Compound  Symmetry  System  Method  Remark  Result
amorphous Al52Y29Zr19 oxynitride with 29% N  -  -  ML-r²SCAN with HSE06's shift  a learned potential made the glass; this method failed a lab check  estimated Tauc gap 3.97 eV
single-layer MoSSe (Se side down) on a Mo (100) electrode  -  -  ML-r²SCAN+rVV10  -  unrelaxed work of separation W<sub>sep</sub> 1.99 J m⁻²
GeSi<sub>4</sub>S<sub>6</sub>  F-43m  -  ML-r²SCAN+rVV10  -  lattice contribution to the thermal conductivity at 300 K (directional average, single isotope per element, r2SCAN + BTE) 4.0 W/m-K
Co<sub>5</sub>Sn<sub>6</sub>Rh<sub>5</sub>  Pmna  -  ML-r2SCAN  -  bulk modulus B 152 GPa
Sc5In9Ga8Bi12Sb  I4/mcm  (112) surface  ML-r²SCAN+rVV10  -  work function φ 4.16 eV
Ag2WMoO6  Fm-3m  -  ML-HSE06  -  estimated bandgap energy 0.00 eV
(001)-oriented PdPt<sub>4</sub>Au surface  C2/m  -  an ML model of the study of adsorption in HSE06+D4 (starting from r²SCAN's structures)  -  hydrogen adsorption energy E<sub>ads</sub> at the HSE06-D4 level -0.17 eV
amorphous HfO<sub>2</sub>-Al<sub>2</sub>O<sub>3</sub>-ZrO<sub>2</sub> (13.6 mol% Al<sub>2</sub>O<sub>3</sub> and 11.4 mol% ZrO<sub>2</sub>, balance HfO<sub>2</sub>)  -  -  ML-r2SCAN  a learned potential made the glass  static dielectric constant 17.4